Estimated by a model fitted to DFT

Compound	Functional	Remark	Result
Ga2Se3(010) on YOF(0001)	estimated r2SCAN+rVV10	-	work of separation per unit area 0.34 J/m²
CrB(010) on RbCl(100)	estimated r2SCAN+rVV10	this method failed a lab check: work of separation	work of separation per unit area 0.27 J/m²
Hf3AlN(001) on AgGaTe2(101)	estimated r2SCAN+rVV10	this method failed a lab check: work of separation	work of separation per unit area 2.07 J/m²
Pnma PtSi(011) on Pm-3m YbHg(111)	estimated r2SCAN+rVV10	-	work of separation per unit area 2.33 J/m²
hexagonal Co(10-10) on CsCuO(110)	estimated r2SCAN+rVV10	this method failed a lab check: work of separation	work of separation per unit area 0.49 J/m²
P63/mmc La(0001) on R-3m Ba3Nb2O8(0001)	estimated r2SCAN+rVV10	this method failed a lab check: work of separation	work of separation per unit area 0.74 J/m²
TiAl(001) on CaTi2O4(001)	estimated r2SCAN+rVV10	-	work of separation per unit area 2.88 J/m²
Fm-3m LaSe(100) on P63/mmc AlTi4N3(0001)	estimated r2SCAN+rVV10	-	work of separation per unit area 2.07 J/m²
Pm-3m BaSnO3(100) on I4/mmm PbF4(001)	estimated r2SCAN+rVV10	-	work of separation per unit area 0.99 J/m²
InGaO3(0001) on BaMoO4(101)	estimated r2SCAN+rVV10	-	work of separation per unit area 0.62 J/m²
Y4C5(010) on Fe2B(101)	estimated r2SCAN+rVV10	-	work of separation per unit area 3.3 J/m²
Pb(001) coating on B-terminated Mo2B(001) (CuAl2 type)	estimated r2SCAN+rVV10	this method has passed no lab check, and failed one on pairs that react	interface separation energy 1.6 J/m²
Pmmn Cu3Al(021) on Fm-3m Ag(100)	estimated r2SCAN+rVV10	-	work of separation per unit area 2.27 J/m²
Rb2Se(111) on KMnF3(111)	estimated r2SCAN+rVV10	-	work of separation per unit area 0.9 J/m²
bcc W(110) on Y2O3(110)	estimated r2SCAN+rVV10	this method failed a lab check: work of separation	work of separation per unit area 1.63 J/m²
P63/mmc RhTe(10-11) on Pmn21 Cu2HgSiSe4(010)	estimated r2SCAN+rVV10	this method failed a lab check: work of separation	work of separation per unit area 0.81 J/m²
HfW2(100) on NbPd3(001)	estimated r2SCAN+rVV10	-	work of separation per unit area 5.39 J/m²
Tc(0001) on SrCaGe(001)	estimated r2SCAN+rVV10	this method failed a lab check: work of separation	work of separation per unit area 2.11 J/m²
Fd-3m YNi2(111) on Pnma Ni3B(010)	estimated r2SCAN+rVV10	-	work of separation per unit area 4.28 J/m²
AlB2(10-12) on NdZn(110)	estimated r2SCAN+rVV10	-	work of separation per unit area 2.67 J/m²
LaPt2(110) on Sr2Nb2O7(010)	estimated r2SCAN+rVV10	this method failed a lab check: work of separation	work of separation per unit area 1.38 J/m²
HfGe2(021) on NbGe2(0001)	estimated r2SCAN+rVV10	-	work of separation per unit area 2.21 J/m²
BaCu2O2(100) on SrBiO3(011)	estimated r2SCAN+rVV10	-	work of separation per unit area 1.36 J/m²
PtCoO2(11-20) on AuSn4(010)	estimated r2SCAN+rVV10	-	work of separation per unit area 1.73 J/m²